Surrogate-model predictions for materials that may not exist (not calculations).

When the LaAl0.5Y0.5O3/lead metastannate heterojunction grown on SrZr0.75Sn0.25O3(001) is calculated with an ML model of a dielectric-dependent hybrid + SOC (remark: this method failed a lab check), the CBO (PbSnO3 − LaAl0.5Y0.5O3) is -3.0 eV.

When the Ca0.5Pb0.5TiO3/strontium titanate heterojunction grown on K0.5Ag0.5TaO3(001) is calculated with an ML model of a dielectric-dependent hybrid + SOC (remark: this method failed a lab check), the CBO (SrTiO3 − Ca0.5Pb0.5TiO3) is 0.0 eV.

We ran an ML model of a dielectric-dependent hybrid + SOC on the β-Ga2O3/β-AlGaO3 heterojunction grown on β-Al0.5In0.5GaO3(001) (remark: this method failed a lab check) and found that its CBO (β-AlGaO3 − β-Ga2O3) is 0.9 eV.

We ran an ML model of a dielectric-dependent hybrid + SOC on the Sr0.5Pb0.5ZrO3/barium zirconate heterojunction grown on LaYO3(001) (remark: this method failed a lab check) and found that its CBO (BaZrO3 − Sr0.5Pb0.5ZrO3) is -0.2 eV.

When the Ca0.5Pb0.5Zr0.75Hf0.25O3/barium titanate heterojunction grown on SrZr0.75Ti0.25O3(001) is calculated with an ML model of a dielectric-dependent hybrid + SOC (remark: this method failed a lab check), the CBO (BaTiO3 − Ca0.5Pb0.5Zr0.75Hf0.25O3) is -2.0 eV.

We ran an ML model of a dielectric-dependent hybrid + SOC on the β-AlGaO3/β-Ga2O3 heterojunction grown on β-Al0.75In0.25GaO3(010) (remark: this method failed a lab check) and found that its CBO (β-Ga2O3 − β-AlGaO3) is -1.1 eV.

We ran an ML model of a dielectric-dependent hybrid + SOC on the β-Al0.75Ga1.25O3/β-Al1.25In0.25Ga0.5O3 heterojunction grown on β-Al1.5In0.25Ga0.25O3(010) (remark: this method failed a lab check) and found that its CBO (β-Al1.25In0.25Ga0.5O3 − β-Al0.75Ga1.25O3) is -0.1 eV.

We ran an ML model of a dielectric-dependent hybrid + SOC on the PbHf0.5Ti0.5O3/strontium stannate heterojunction grown on SrZrO3(001) (remark: this method failed a lab check) and found that its CBO (SrSnO3 − PbHf0.5Ti0.5O3) is -0.5 eV.

When the LaGa0.5Sc0.5O3/K0.5Na0.5TaO3 heterojunction grown on SrTiO3(001) is calculated with an ML model of a dielectric-dependent hybrid + SOC (remark: this method failed a lab check), the CBO (K0.5Na0.5TaO3 − LaGa0.5Sc0.5O3) is -2.9 eV.

We ran an ML model of a dielectric-dependent hybrid + SOC on the KTa0.5Nb0.5O3/Ba0.5Pb0.5SnO3 heterojunction grown on SrZrO3(001) (remark: this method failed a lab check) and found that its CBO (Ba0.5Pb0.5SnO3 − KTa0.5Nb0.5O3) is -0.2 eV.

We ran an ML model of a dielectric-dependent hybrid + SOC on the K0.5Ag0.5TaO3/calcium titanate heterojunction grown on PbSn0.75Ti0.25O3(001) (remark: this method failed a lab check) and found that its CBO (CaTiO3 − K0.5Ag0.5TaO3) is 0.0 eV.

We ran an ML model of a dielectric-dependent hybrid + SOC on the silver niobate/Na0.5Ag0.5SbO3 heterojunction grown on NdGaO3(001) (remark: this method failed a lab check) and found that its CBO (Na0.5Ag0.5SbO3 − AgNbO3) is -0.8 eV.

We ran an ML model of a dielectric-dependent hybrid + SOC on the BiAlO3/sodium tantalate heterojunction grown on SrZr0.5Sn0.5O3(001) (remark: this method failed a lab check) and found that its CBO (NaTaO3 − BiAlO3) is 0.8 eV.

We ran an ML model of a dielectric-dependent hybrid + SOC on PbSnO3/LaSc0.5In0.5O3 on KNbO3(001) (remark: this method failed a lab check) and found that its CBO (LaSc0.5In0.5O3 − PbSnO3) is 2.9 eV.

We ran an ML model of a dielectric-dependent hybrid + SOC on the K0.5Ag0.5Ta0.75Nb0.25O3/SrZr0.5Ge0.5O3 heterojunction grown on La0.5Bi0.5In0.5Lu0.5O3(001) (remark: this method failed a lab check) and found that its CBO (SrZr0.5Ge0.5O3 − K0.5Ag0.5Ta0.75Nb0.25O3) is 2.5 eV.

When β-Ga2O3/β-Al0.75In0.5Ga0.75O3 on β-Al0.25In0.25Ga1.5O3(010) is calculated with an ML model of a dielectric-dependent hybrid + SOC (remark: this method failed a lab check), the CBO (β-Al0.75In0.5Ga0.75O3 − β-Ga2O3) is 0.0 eV.

When the strontium zirconate/barium stannate heterojunction grown on LaAl0.25Sc0.75O3(001) is calculated with an ML model of a dielectric-dependent hybrid + SOC (remark: this method failed a lab check), the CBO (BaSnO3 − SrZrO3) is -2.5 eV.

When the lanthanum lutetium oxide/potassium niobate heterojunction grown on K0.5Na0.5Ta0.75Nb0.25O3(001) is calculated with an ML model of a dielectric-dependent hybrid + SOC (remark: this method failed a lab check), the CBO (KNbO3 − LaLuO3) is -4.0 eV.

When the β-Al0.25Ga1.75O3/β-Ga2O3 heterojunction grown on β-Al1.25Ga0.75O3(010) is calculated with an ML model of a dielectric-dependent hybrid + SOC (remark: this method failed a lab check), the CBO (β-Ga2O3 − β-Al0.25Ga1.75O3) is -0.3 eV.

We ran an ML model of a dielectric-dependent hybrid + SOC on the KTa0.25Nb0.75O3/Ba0.5Sr0.5ZrO3 heterojunction grown on LSAT(001) (remark: this method failed a lab check) and found that its CBO (Ba0.5Sr0.5ZrO3 − KTa0.25Nb0.75O3) is 2.2 eV.

We ran an ML model of a dielectric-dependent hybrid + SOC on the β-In0.5Ga1.5O3/β-AlIn0.5Ga0.5O3 heterojunction grown on β-Al0.75In0.5Ga0.75O3(−201) (remark: this method failed a lab check) and found that its CBO (β-AlIn0.5Ga0.5O3 − β-In0.5Ga1.5O3) is 0.4 eV.

When the lanthanum aluminate/sodium antimonate heterojunction grown on LaAlO3(001) is calculated with an ML model of a dielectric-dependent hybrid + SOC (remark: this method failed a lab check), the CBO (NaSbO3 − LaAlO3) is -2.5 eV.

We ran an ML model of a dielectric-dependent hybrid + SOC on the yttrium scandate/Y0.5Bi0.5ScO3 heterojunction grown on LaScO3(001) (remark: this method failed a lab check) and found that its CBO (Y0.5Bi0.5ScO3 − YScO3) is -1.4 eV.

We ran an ML model of a dielectric-dependent hybrid + SOC on LaGa0.5Sc0.5O3/SrSnO3 on K0.5Ag0.5NbO3(001) (remark: this method failed a lab check) and found that its CBO (SrSnO3 − LaGa0.5Sc0.5O3) is -2.8 eV.